Estimates, from a fitted model

ML-estimated resistivity [μΩ cm]:
YPd2In: 30
Au2 Ga2 Nd1: 37
C3 Ce2 Cr4 Ga3: 80
Ga6 Ge6 La4 Mn1 [Im3̄m]: 90
Nb1 Ti2: 77
Dy1 P2 Ru2: 47
N1 Sc8: 110
As3 Fe7: 320
AlGeRb: 170
B₂Cu₂La₁.₈N₂.₉₂Sc₁.₂: 57
Al6 Co16 Ge7: 56
FeSn3 [Pm-3m]: 90
La1 Ni6: 27
Cu1 In2 Yb1: 26
DyZnGe: 80
Pr2Al3Ge6: 64
Mn1 Si1 Zr1: 130
Ta₀.₉₆V₀.₀₄ [Im3̄m]: 18
Co4 Ni3 Pd4: 7.9
P2 Si2 Ti1: 60
Cr1 Se8 Zr4: 340
N3 Sb7: 100
Ce3 Ir4 Si13: 100
Ir2 Nb5: 78
SmAs12Os4 [Im-3]: 460
Pd1 Se5 Ta1 [Cmcm]: 63
Co₁.₁Fe₀.₁₅Ge: 90
Si1 Ta2 Zn1: 57
As1 V2: 140
Ga1 N1 Ti3 [Cmcm]: 64
As13 Rh4 Sr3: 180
Mg₀.₁₂LaZn₀.₄₈Sb₂: 130